Predictions of a model fitted to DFT (not simulated directly):

We ran ML-r2SCAN+rVV10 with HSE06 band edges on GaSb(111)B (F-43m) with a WSe2(0001) (P63/mmc) overlayer, coincidence cell 3 and found that its valence band offset ΔEv (positive if lower in GaSb) is -1.0 eV.
We ran ML-r2SCAN+rVV10 with HSE06 band edges on MoS2(0001) (P63/mmc) with a TlBiTe2(10-14) (R-3m) overlayer and found that its valence band offset ΔEv (positive if lower in MoS2) is 0.8 eV.
We ran ML-r2SCAN+rVV10 with HSE06 band edges on P-4m2 InGaSb2(100) [zincblende (110)] on Pnma CaH2(001) and found that its valence band offset ΔEv (positive if lower in CaH2) is 2.3 eV.
We ran ML-r2SCAN+rVV10 with HSE06 band edges on Cmc21 Rb2S3(110) on Fm-3m K2O(111) and found that its valence band offset ΔEv (positive if lower in K2O) is -0.8 eV.
When SrTiO3(110) (Pm-3m) with a Sc2O3(100) (Ia-3) overlayer is calculated with ML-r2SCAN+rVV10 with HSE06 band edges, the valence band offset ΔEv (positive if lower in SrTiO3) is -0.4 eV.
When CaGa4O7(20-1) (C2/c) with a Ca3BiN(110) (Pm-3m) overlayer is calculated with ML-r2SCAN+rVV10 with HSE06 band edges, the valence band offset ΔEv (positive if lower in CaGa4O7) is 4.2 eV.
When CdS(110) (F-43m) with a Bi2Te2Se(0001) (R-3m) overlayer is calculated with ML-r2SCAN+rVV10 with HSE06 band edges, the valence band offset ΔEv (positive if lower in CdS) is 0.9 eV.
We ran ML-r2SCAN+rVV10 with HSE06 band edges on MgB7(001) (Imma) with an Ag2BaS2(0001) (P-3m1) overlayer and found that its valence band offset ΔEv (positive if lower in MgB7) is -0.7 eV.
We ran ML-r2SCAN+rVV10 with HSE06 band edges on Cu2ZnGeTe4(001) (I-4) with a GaP(110) (F-43m) overlayer and found that its valence band offset ΔEv (positive if lower in Cu2ZnGeTe4) is -0.6 eV.
We ran ML-r2SCAN+rVV10 with HSE06 band edges on R-3m CaCN2(11-20) on P-4m2 InGaAs2(100) [zincblende (110)] and found that its valence band offset ΔEv (positive if lower in InGaAs2) is -1.9 eV.
We ran ML-r2SCAN+rVV10 with HSE06 band edges on SnSe2(0001) (P-3m1) with a K2PdCl6(111) (Fm-3m) overlayer and found that its valence band offset ΔEv (positive if lower in SnSe2) is -1.1 eV.
We ran ML-r2SCAN+rVV10 with HSE06 band edges on TiS2(0001) (P-3m1) with an InTaO4(010) (P2/c) overlayer and found that its valence band offset ΔEv (positive if lower in TiS2) is -1.6 eV.
We ran ML-r2SCAN+rVV10 with HSE06 band edges on P4/nmm ThOTe(001) on P21/c As2Se3(010), fit 2 and found that its valence band offset ΔEv (positive if lower in As2Se3) is 0.2 eV.
We ran ML-r2SCAN+rVV10 with HSE06 band edges on KAlF4(001) (P4/mbm) with a Pb2ZrTiO6(110) (I4mm) [perovskite (100)] overlayer and found that its valence band offset ΔEv (positive if lower in KAlF4) is 4.2 eV.
When Fm-3m BaF2(110) on Pnma ScAlO3(001) is calculated with ML-r2SCAN+rVV10 with HSE06 band edges, the valence band offset ΔEv (positive if lower in ScAlO3) is -3.2 eV.
We ran ML-r2SCAN+rVV10 with HSE06 band edges on Zn2V2O7(111) (C2/m) with a NiO(100) (Fm-3m) overlayer and found that its valence band offset ΔEv (positive if lower in Zn2V2O7) is 1.5 eV.
We ran ML-r2SCAN+rVV10 with HSE06 band edges on GeSe(001) (Pnma) with a Mg2Sn(110) (Fm-3m) overlayer and found that its valence band offset ΔEv (positive if lower in GeSe) is 0.7 eV.
We ran ML-r2SCAN+rVV10 with HSE06 band edges on BaSiO3(001) (P212121) with a TaBO4(110) (I41/amd) overlayer and found that its valence band offset ΔEv (positive if lower in BaSiO3) is -0.9 eV.
We ran ML-r2SCAN+rVV10 with HSE06 band edges on Y2SiO5(10-1) (C2/c) with a RbAu(110) (Pm-3m) overlayer, coincidence cell 2 and found that its valence band offset ΔEv (positive if lower in Y2SiO5) is 3.6 eV.
When SrTiN2(001) (P4/nmm) with a HfGeO4(112) (I41/a) overlayer is calculated with ML-r2SCAN+rVV10 with HSE06 band edges, the valence band offset ΔEv (positive if lower in SrTiN2) is -2.8 eV.
When As2Se3(010) (P21/c) with a ThNiSn(110) (F-43m) overlayer is calculated with ML-r2SCAN+rVV10 with HSE06 band edges, the valence band offset ΔEv (positive if lower in As2Se3) is 0.7 eV.
When Fm-3m SrF2(110) on P-4m2 AlGaAs2(001) [zincblende (100)], fit 3 is calculated with ML-r2SCAN+rVV10 with HSE06 band edges, the valence band offset ΔEv (positive if lower in AlGaAs2) is -5.6 eV.
We ran ML-r2SCAN+rVV10 with HSE06 band edges on Bi2SiO5(110) (Cmc21) with a TbNiSb(110) (F-43m) overlayer (remark: 4f levels left out) and found that its valence band offset ΔEv (positive if lower in Bi2SiO5) is 3.1 eV.
We ran ML-r2SCAN+rVV10 with HSE06 band edges on CaTiO3(001) (Pnma) with an InBr(110) (Cmcm) overlayer and found that its valence band offset ΔEv (positive if lower in CaTiO3) is 3.0 eV.
When MoSe2(0001) (P63/mmc) with a Ba2SnO4(001) (I4/mmm) overlayer is calculated with ML-r2SCAN+rVV10 with HSE06 band edges, the valence band offset ΔEv (positive if lower in MoSe2) is -0.1 eV.
When GeTe(110) (Fm-3m) with a Ga2AsP(100) (P-4m2) [zincblende (110)] overlayer is calculated with ML-r2SCAN+rVV10 with HSE06 band edges, the valence band offset ΔEv (positive if lower in GeTe) is -0.7 eV.
We ran ML-r2SCAN+rVV10 with HSE06 band edges on CaZn2P2(0001) (P-3m1) with a Li2O(111) (Fm-3m) overlayer and found that its valence band offset ΔEv (positive if lower in CaZn2P2) is -2.5 eV.
When ZnGeN2(010) (Pna21) with an AlInN2(010) (Pmc21) [wurtzite (10-10)] overlayer is calculated with ML-r2SCAN+rVV10 with HSE06 band edges, the valence band offset ΔEv (positive if lower in ZnGeN2) is 0.1 eV.
We ran ML-r2SCAN+rVV10 with HSE06 band edges on MnPS3(001) (C2/m) with a Sr2Ge(001) (Pnma) overlayer and found that its valence band offset ΔEv (positive if lower in MnPS3) is 2.1 eV.
We ran ML-r2SCAN+rVV10 with HSE06 band edges on Pm-3m RbHgF3(110) on R-3m RbPrSe2(10-14) (remark: 4f levels left out) and found that its valence band offset ΔEv (positive if lower in RbPrSe2) is -1.7 eV.
When Im-3 IrP3(110) on Pm-3m KHgF3(100) is calculated with ML-r2SCAN+rVV10 with HSE06 band edges, the valence band offset ΔEv (positive if lower in KHgF3) is 2.2 eV.
We ran ML-r2SCAN+rVV10 with HSE06 band edges on LaCuOSe(101) (P4/nmm) with a MoTe2(0001) (P63/mmc) overlayer and found that its valence band offset ΔEv (positive if lower in LaCuOSe) is -0.4 eV.